Estimates for ideal, clean interfaces

Formula & Method & Remark & Result \\
\hline
P63/mmc PtSn(10-10) on R32 Ni3S2(10-11) & ML-r2SCAN+rVV10 & - & work of separation per unit area 1.21 J/m² \\
Cmcm YSi(001)/Fd-3m LuIr2(110) interface & ML-r2SCAN+rVV10 & - & work of separation per unit area 3.42 J/m² \\
Zr(0001) on a CaZrO3(001) (orthorhombic perovskite type) substrate & ML-r2SCAN+rVV10 & this method failed a lab check: a work of adhesion's change between two substrates & interface separation energy 2.19 J/m² \\
P42/mnm IrO2(100) on C2/c VS4(11-1) & ML-r2SCAN+rVV10 & this method failed a lab check: work of separation & work of separation per unit area 0.82 J/m² \\
Cmcm TiSi2(010)/Fd-3m ZrW2(110) interface & ML-r2SCAN+rVV10 & - & work of separation per unit area 4.72 J/m² \\
P6_3mc AlN(10-10)/Pnma TcP3(100) interface & ML-r2SCAN+rVV10 & - & work of separation per unit area 2.32 J/m² \\
Fd-3m LaPt2(111)/F-43m ZnS(110) interface & ML-r2SCAN+rVV10 & this method failed a lab check: work of separation & work of separation per unit area 1.59 J/m² \\
P63/mmc Ti2AlC(0001) on I41/amd Mg2NF(101) & ML-r2SCAN+rVV10 & this method failed a lab check: work of separation & work of separation per unit area 1.39 J/m² \\
P-6m2 WN(10-10) on Pnnm CaBr2(010) & ML-r2SCAN+rVV10 & this method failed a lab check: work of separation & work of separation per unit area 0.27 J/m² \\
Fm-3m Na2Te(111)/P6_3/mmc BN(0001) interface & ML-r2SCAN+rVV10 & - & work of separation per unit area 0.23 J/m² \\
Ibam V6Si5(010) on Pm-3m LaZn(100) & ML-r2SCAN+rVV10 & - & work of separation per unit area 3.18 J/m² \\
P4/mmm MnAl(001) on Fm-3m TaN(100) & ML-r2SCAN+rVV10 & - & work of separation per unit area 3.11 J/m² \\
Fm-3m LaMg3(110)/Pm-3m TiRe(110) interface & ML-r2SCAN+rVV10 & - & work of separation per unit area 2.98 J/m² \\
P-3m1 NiTe2(0001) on Cmcm InVO4(010) & ML-r2SCAN+rVV10 & this method failed a lab check: work of separation & work of separation per unit area 0.42 J/m² \\
R-3m SmSI(0001)/F-43m GaP(111)A interface & ML-r2SCAN+rVV10 & - & work of separation per unit area 0.27 J/m² \\
C2/m Al2O3(100)/R-3m Ba2NF(01-12) interface & ML-r2SCAN+rVV10 & - & work of separation per unit area 0.36 J/m² \\